{"formula": "amorphous Hf86Al14 oxide", "xc": "ML-DFT-r2SCAN", "remark": "a learned potential made the glass", "static dielectric constant ε0": 17.9}
{"formula": "amorphous As6Ge4Se84Te6", "xc": "ML-DFT-r2SCAN", "remark": "a learned potential made the glass", "static dielectric constant ε0": 9.9}
{"formula": "a-Ge0.57Sb0.25Te0.18", "xc": "ML-DFT-r2SCAN", "remark": "a learned potential made the glass", "static dielectric constant ε0": 30.6}
{"formula": "amorphous titanium oxynitride (N/(N+O) = 0.68)", "xc": "ML-DFT-r2SCAN", "remark": "a learned potential made the glass", "static dielectric constant ε0": 36.2}
{"formula": "amorphous aluminum lanthanum oxynitride (La/(Al+La) = 0.3, N/(N+O) = 0.1)", "xc": "ML-DFT-r2SCAN", "remark": "a learned potential made the glass", "static dielectric constant ε0": 14.0}
{"formula": "amorphous Sr58Bi42 oxide", "xc": "ML-DFT-r2SCAN", "remark": "a learned potential made the glass", "static dielectric constant ε0": 15.2}
{"formula": "amorphous Zr55Al26Nb19 oxide", "xc": "ML-DFT-r2SCAN", "remark": "a learned potential made the glass", "static dielectric constant ε0": 19.9}
{"formula": "a-Hf0.79Sc0.13Ti0.08O1.94", "xc": "ML-DFT-r2SCAN", "remark": "a learned potential made the glass", "static dielectric constant ε0": 19.9}
{"formula": "amorphous Sc37Zr35Si28 oxide", "xc": "ML-DFT-r2SCAN", "remark": "a learned potential made the glass", "static dielectric constant ε0": 15.1}
{"formula": "amorphous silicon hafnium oxynitride (Hf/(Si+Hf) = 0.28, N/(N+O) = 0.32)", "xc": "ML-DFT-r2SCAN", "remark": "a learned potential made the glass", "static dielectric constant ε0": 8.6}
{"formula": "a-Si0.5Zr0.31Hf0.19O2", "xc": "ML-DFT-r2SCAN", "remark": "a learned potential made the glass", "static dielectric constant ε0": 10.0}
{"formula": "amorphous Si58Co42 oxynitride with 38% N", "xc": "ML-DFT-r2SCAN", "remark": "a learned potential made the glass", "static dielectric constant ε0": 8.6}
{"formula": "a-Nb0.58Sn0.42O2.29", "xc": "ML-DFT-r2SCAN", "remark": "a learned potential made the glass", "static dielectric constant ε0": 18.1}
{"formula": "amorphous aluminum lanthanum magnesium oxynitride (La/(Al+La+Mg) = 0.23, Mg/(Al+La+Mg) = 0.22, N/(N+O) = 0.44)", "xc": "ML-DFT-r2SCAN", "remark": "a learned potential made the glass", "static dielectric constant ε0": 14.7}
{"formula": "a-Si0.61Ti0.39O2", "xc": "ML-DFT-r2SCAN", "remark": "a learned potential made the glass", "static dielectric constant ε0": 7.39}
{"formula": "a-Nb0.8Sr0.2O2.2", "xc": "ML-DFT-r2SCAN", "remark": "a learned potential made the glass", "static dielectric constant ε0": 20.7}
{"formula": "a-Al0.76Ba0.24O1.38", "xc": "ML-DFT-r2SCAN", "remark": "a learned potential made the glass", "static dielectric constant ε0": 9.8}
{"formula": "amorphous As41H59 at 1.797 g/cm³", "xc": "ML-DFT-r2SCAN", "remark": "a learned potential made the glass", "static dielectric constant ε0": 8.5}
{"formula": "a-Zn0.59In0.29Hf0.12O1.27", "xc": "ML-DFT-r2SCAN", "remark": "a learned potential made the glass", "static dielectric constant ε0": 15.3}
{"formula": "a-W0.54C0.24H0.17N0.05 (2.048 g/cc)", "xc": "ML-DFT-r2SCAN", "remark": "a learned potential made the glass", "static dielectric constant ε0": 15.5}
{"formula": "a-Sn0.37In0.36Ge0.27O1.82", "xc": "ML-DFT-r2SCAN", "remark": "a learned potential made the glass", "static dielectric constant ε0": 13.6}
{"formula": "a-Ti0.5Hf0.44Ta0.06O2.03", "xc": "ML-DFT-r2SCAN", "remark": "a learned potential made the glass", "static dielectric constant ε0": 23.7}
{"formula": "amorphous Si48Ti43Zr9 oxide", "xc": "ML-DFT-r2SCAN", "remark": "a learned potential made the glass", "static dielectric constant ε0": 10.1}
{"formula": "amorphous Ti45Zr41Bi14 oxide", "xc": "ML-DFT-r2SCAN", "remark": "a learned potential made the glass", "static dielectric constant ε0": 27.2}
{"formula": "amorphous silicon zirconium aluminum oxynitride (Zr/(Si+Zr+Al) = 0.15, Al/(Si+Zr+Al) = 0.11, N/(N+O) = 0.4)", "xc": "ML-DFT-r2SCAN", "remark": "a learned potential made the glass", "static dielectric constant ε0": 8.3}
{"formula": "a-Sn0.52Si0.48O2", "xc": "ML-DFT-r2SCAN", "remark": "a learned potential made the glass", "static dielectric constant ε0": 8.4}
{"formula": "TeO2–SiO2–Nb2O5 glass (54.9 mol% TeO2, 35.2 mol% SiO2, 9.9 mol% Nb2O5)", "xc": "ML-DFT-r2SCAN", "remark": "a learned potential made the glass", "static dielectric constant ε0": 14.5}
{"formula": "amorphous strontium magnesium barium oxynitride (Mg/(Sr+Mg+Ba) = 0.17, Ba/(Sr+Mg+Ba) = 0.04, N/(N+O) = 0.66)", "xc": "ML-DFT-r2SCAN", "remark": "a learned potential made the glass", "static dielectric constant ε0": 15.8}
{"formula": "a-La0.37Sr0.35Hf0.14Zr0.14O1.47", "xc": "ML-DFT-r2SCAN", "remark": "a learned potential made the glass", "static dielectric constant ε0": 20.0}
{"formula": "a-Te0.77Nb0.1Ge0.09Al0.04O2.03", "xc": "ML-DFT-r2SCAN", "remark": "a learned potential made the glass", "static dielectric constant ε0": 21.1}
{"formula": "amorphous hafnium aluminum zirconium oxynitride (Al/(Hf+Al+Zr) = 0.31, Zr/(Hf+Al+Zr) = 0.12, N/(N+O) = 0.28)", "xc": "ML-DFT-r2SCAN", "remark": "a learned potential made the glass", "static dielectric constant ε0": 19.2}
{"formula": "a-Hf0.72Lu0.19Ti0.09O1.91", "xc": "ML-DFT-r2SCAN", "remark": "a learned potential made the glass", "static dielectric constant ε0": 18.9}